Calculated results with some random noise added

cubic diamond (carbon), divacancy by approximate HSE => E(-/2-) - E_VBM 3.39 eV
α-aluminium oxide (R3̄c, No. 167), complex formed by La on the Al site and Ti on the Al site by approximate HSE => E(+/0) - E_VBM 4.65 eV
4H-SiC (P63mc), P on Si's site next to interstitial H by approximate HSE => E(2+/0) - E_VBM 1.28 eV
aluminium nitride (AlN), complex formed by C on the N site and Zr on the Al site by approximate HSE => E(+/0) - E_VBM 1.07 eV
bromellite (beryllium monoxide), beryllium divacancy by approximate HSE (remark: v_Be–v_Be(+2) can rearrange into a lower defect; v_Be–v_Be(+1) can rearrange into a lower defect; the host may rearrange around v_Be–v_Be(+1); v_Be–v_Be can rearrange into a lower defect) => E(2+/+) - E_VBM 0.22 eV
cubic Y2O3 (Ia-3), Hf on Y's site next to a vacancy of Y by approximate HSE (remark: the host may rearrange around Hf_Y–v_Y(+2); the host may rearrange around Hf_Y–v_Y(+1)) => E(2+/+) - E_VBM 0.53 eV
bixbyite indium sesquioxide (Ia3̄, No. 206), complex formed by F on the O site and N on the O site by approximate HSE (remark: F_O–N_O(+5) may not be converged) => E(5+/4+) - E_VBM 0.64 eV
ZrSiO4 (I41/amd), La on Zr's site next to N on O's site by approximate HSE (remark: La_Zr–N_O(+3) may not be converged; the host may rearrange around La_Zr–N_O(+3)) => E(3+/+) - E_VBM 1.08 eV
2H-molybdenum(IV) sulfide (P6₃/mmc, No. 194), complex formed by N on the S site and P on the S site by approximate HSE (remark: N_S–P_S(-2) has its parts in two layers) => E(0/2-) - E_VBM 0.55 eV
monoclinic hafnium zirconate (HfZrO₄) (Pc, No. 7), complex formed by Mg on the Hf site and N on the O site, long-range-ordered alloy by approximate HSE => E(-/3-) - E_VBM 2.75 eV
alpha-quartz SiO2 (P3221), Mg on Si's site next to a vacancy of O by approximate HSE => E(-/2-) - E_VBM 5.61 eV
HfSiO4 (I41/amd), Ti on Hf's site next to Y on Hf's site by approximate HSE => E(+/0) - E_VBM 0.42 eV
rutile GeO2 (P42/mnm), vacancy of Ge next to interstitial H by approximate HSE (remark: v_Ge–H_i can rearrange into a lower defect) => E(2-/3-) - E_VBM 1.99 eV
elemental silicon (Si), complex formed by Al at a substitutional site and In at a substitutional site by approximate HSE => E(0/-) - E_VBM 0.35 eV
anatase titanium(IV) oxide (I4₁/amd, No. 141), complex formed by N on the O site and an interstitial H atom by approximate HSE (remark: N_O–H_i(+6) may not be converged) => E(6+/0) - E_VBM 2.16 eV
β-trisilicon tetranitride (P6₃/m, No. 176), Mg on the Si site by approximate HSE => E(0/-) - E_VBM 0.25 eV
gallium mononitride (GaN), complex formed by C on the Ga site and an interstitial F atom by approximate HSE (remark: C_Ga–F_i can rearrange into a lower defect) => E(+/0) - E_VBM 0.8 eV
magnesium monoxide (MgO), complex formed by Ti on the Mg site and an interstitial H atom by approximate HSE => E(2+/+) - E_VBM 3.58 eV
monoclinic HfO2 (P21/c), S on O's site next to Ta on Hf's site by approximate HSE (remark: a level of S_O–Ta_Hf may be missing) => E(+/0) - E_VBM 4.46 eV
monoclinic zirconium oxide (P2₁/c, No. 14), complex formed by Y on the Zr site and an O vacancy by approximate HSE => E(+/0) - E_VBM 4.04 eV
zinc-blende ZnS (F-43m), Ag on Zn's site next to interstitial H by approximate HSE => E(0/2-) - E_VBM 3.16 eV
cubic Sc2O3 (Ia-3), N on O's site next to interstitial H by approximate HSE => E(3+/0) - E_VBM 1.24 eV
diamond-cubic Ge (Fd-3m), Ge vacancy by approximate HSE (remark: at or just beyond a band edge in HSE06) => E(+/0) - E_VBM -0.21 eV
beta-gallia, complex formed by C on the O site and Sn on the Ga site by approximate HSE (remark: C_O–Sn_Ga(+5) may not be converged) => E(5+/+) - E_VBM 2.29 eV